These calculated values have been blurred a little, so none is exact

When diffusion of the Sb_{Si}-V_{Si} complex in 4H-SiC (q = -2, unpaired electrons: 1) is calculated with approximate HSE06 hybrid DFT, the energy barrier for migration in at least the [1 2 0] direction is 3.28 eV.

When Mo migration by the interstitial mechanism in Ge (Fd-3m) (diamond-cubic, charge 0) is calculated with approximate HSE06 hybrid DFT (remark: At the highest saddle the closed shell isn't the lowest electronic state; If the spin changes on the way, to 2 unpaired electrons, the barrier in r2SCAN in the smaller cell could be as low as 0.80 eV; If the spin changes on the way, to 4 unpaired electrons, the barrier in r2SCAN could be as low as 0.80 eV; If the spin changes on the way, to 4 unpaired electrons, the barrier in HSE06 could be as low as 0.87 eV), the migration barrier for 3D diffusion is 1.11 eV.

When Ar_{i} migration in θ-Al2O3 (q = 0) is calculated with approximate r2SCAN meta-GGA, the barrier to migration in the [0 1 0] direction is 0.47 eV.

When Ti migration by the interstitial mechanism in WS2 (P63/mmc) (bulk 2H, charge +2, unpaired electrons: 2) is calculated with approximate r2SCAN meta-GGA (remark: r2SCAN's barrier changed by -0.15 eV from the smaller supercell to the larger, so it may not be converged in the cell's size), the migration energy barrier Em parallel to the (0 0 1) plane is 0.84 eV.

We ran approximate HSE06 hybrid DFT on Co_{i} migration in α-quartz GeO2 (q = +2, unpaired electrons: 3) and found that its barrier to migration in the [0 0 1] direction is 0.34 eV.

When Mn_{i} migration in zircon-type HfSiO4 (q = +3, unpaired electrons: 4) is calculated with approximate r2SCAN meta-GGA, the barrier to migration in the [0 0 1] direction is 0.49 eV.

When diffusion of the Co_{Ti}-V_{Ti} complex in C54 TiSi2 is calculated with approximate r2SCAN meta-GGA (remark: The search reached its limit of time before it had tried every likely hop, so a lower path is likelier than usual), the barrier to migration in the [1 -1 0] direction is 3.87 eV.

When diffusion of the Au_{Rh}-V_{Rh} complex in Rh is calculated with approximate r2SCAN meta-GGA, the migration barrier for 3D diffusion is 1.59 eV.

We ran approximate HSE06 hybrid DFT on diffusion of the F_{O}-V_{O} complex in β-Ga2O3 (q = +3) (remark: The guest and the vacancy have formal charges of one sign, so they may repel, and be kept together only by the definition) and found that its barrier to migration in the [0 1 0] direction is 1.73 eV.

We ran approximate r2SCAN meta-GGA on Br_{i} migration in MgO (q = +1) (remark: The lowest form's or the saddle's largest moves, in the smaller cell and then in HSE06, add up to over 0.8 Å, so HSE06's value is less sure) and found that its migration barrier for 3D diffusion is 2 eV.

We ran approximate r2SCAN meta-GGA on H_{i} migration in GaSb (q = +1) and found that its migration barrier for 3D diffusion is 0.43 eV.

When Cr_{i} migration in zinc-blende BN (q = +2, unpaired electrons: 2) is calculated with approximate r2SCAN meta-GGA, the migration barrier for 3D diffusion is 2.35 eV.

We ran approximate r2SCAN meta-GGA on O_{i} migration in Ni and found that its migration barrier for 3D diffusion is 0.17 eV.

We ran approximate HSE06 hybrid DFT on diffusion of the S_{Se}-V_{Se} complex in bulk 2H-WSe2 (q = 0) and found that its migration energy barrier Em parallel to the (0 0 1) plane is 3.63 eV.

When Mo migration by the interstitial mechanism in LaAlO3 (R-3c) (rhombohedral, charge +2, unpaired electrons: 4) is calculated with approximate r2SCAN meta-GGA (remark: If the spin changes on the way, to 2 unpaired electrons, the barrier in r2SCAN could be as low as 0.89 eV; If the spin changes on the way, to 2 unpaired electrons, the barrier in HSE06 could be as low as 0.89 eV; If the spin changes on the way, to 0 unpaired electrons, the barrier in r2SCAN in the smaller cell could be as low as 1.03 eV; In r2SCAN, in the smaller cell, this record's own spin lies at only 1.24 eV at the highest saddle of the path with 0 unpaired electrons), the migration barrier for 3D diffusion is 1.79 eV.

We ran approximate HSE06 hybrid DFT on Ca migration by the interstitial mechanism in InGaZnO4 (P2/m) (ordered crystalline, charge +2) and found that its barrier to migration in the [0 1 0] direction is 1.21 eV.

When Zn_{i} migration in GaP (q = +2) is calculated with approximate r2SCAN meta-GGA, the migration barrier for 3D diffusion is 0.94 eV.

We ran approximate HSE06 hybrid DFT on interstitial vanadium diffusion in InP (q = +3, unpaired electrons: 2) (remark: The program warned of excitonic_instability at the lowest form or on the highest hop, so an electronic state may not be the lowest) and found that its migration barrier for 3D diffusion is 1.24 eV.

When As migration by the interstitial mechanism in ZrSiO4 (I41/amd) (zircon-type, charge +3) is calculated with approximate r2SCAN meta-GGA, the barrier to migration in the [0 0 1] direction is 1.1 eV.

When In_{i} migration in CdTe (q = +1) is calculated with approximate r2SCAN meta-GGA, the migration barrier for 3D diffusion is 0.74 eV.

We ran approximate r2SCAN meta-GGA on Ru migration by the interstitial mechanism in ZnO (P63mc) (wurtzite, charge +3, unpaired electrons: 1) (remark: The search reached its limit of time before it had tried every likely hop, so a lower path is likelier than usual) and found that its migration barrier for 3D diffusion is 1.46 eV.

When interstitial vanadium diffusion in monoclinic HfO2 (q = +2, unpaired electrons: 3) is calculated with approximate r2SCAN meta-GGA, the barrier to migration in the [1 0 1] direction is 2.7 eV.

We ran approximate r2SCAN meta-GGA on diffusion of the Fe_{Y}-V_{Y} complex in bixbyite Y2O3 (q = -3, unpaired electrons: 5) and found that its migration barrier for 3D diffusion is 2.34 eV.

We ran approximate r2SCAN meta-GGA on diffusion of the Sn_{Ti}-V_{Ti} complex in rock-salt TiC (remark: The search reached its limit of time before it had tried every likely hop, so a lower path is likelier than usual; In r2SCAN the search met a form with two or more host atoms on other elements' sites, 4.6 eV under the path's top; The C atoms round a vacancy of Ti can bond to each other in many ways, of which a search meets only some) and found that its migration barrier for 3D diffusion is 5.72 eV.

We ran approximate r2SCAN meta-GGA on Ru migration by the vacancy mechanism in TaN (P-6m2) (WC-type, on Ta's site, paired with a vacancy of Ta) (remark: 2 of the search's elastic bands or relaxations gave no result, which could hide a lower path) and found that its migration energy barrier Em parallel to the (0 0 1) plane is 4.14 eV.

We ran approximate HSE06 hybrid DFT on La migration by the interstitial mechanism in Si3N4 (P63/m) (β-phase, charge +3) and found that its barrier to migration in the [0 0 1] direction is 0.25 eV.

We ran approximate r2SCAN meta-GGA on Ti_{i} migration in rutile SnO2 (q = +4) (remark: The lowest form's or the saddle's largest moves, in the smaller cell and then in HSE06, add up to over 0.8 Å, so HSE06's value is less sure) and found that its barrier to migration in the [0 0 1] direction is 0.57 eV.

When In migration by the vacancy mechanism in AlN (P63mc) (wurtzite, on Al's site, paired with a vacancy of Al, charge -3) is calculated with approximate HSE06 hybrid DFT, the migration energy barrier Em parallel to the (0 0 1) plane is 2.03 eV.

When Si_{i} migration in GaAs (q = 0) is calculated with approximate r2SCAN meta-GGA, the migration barrier for 3D diffusion is 0.19 eV.

When C_{i} migration in hexagonal La2O3 (q = -2) is calculated with approximate r2SCAN meta-GGA, the migration energy barrier Em parallel to the (0 0 1) plane is 1.87 eV.

When N migration by the vacancy mechanism in BeO (P63mc) (wurtzite, on O's site, paired with a vacancy of O, charge -1) is calculated with approximate HSE06 hybrid DFT (remark: At the highest saddle the closed shell isn't the lowest electronic state), the migration energy barrier Em parallel to the (0 0 1) plane is 5.14 eV.

We ran approximate r2SCAN meta-GGA on Y migration by the vacancy mechanism in TiO2 (I41/amd) (anatase, on Ti's site, paired with a vacancy of Ti, charge -5) (remark: The guest and the vacancy have formal charges of one sign, so they may repel, and be kept together only by the definition) and found that its barrier to migration in the [0 1 0] direction is 1.61 eV.